| Formula | Symmetry | Theory | Perceptual lightness L* |
|---|---|---|---|
| Sc3Ag4Zn | Cc | ML-DFT (r2SCAN) | 75.7 |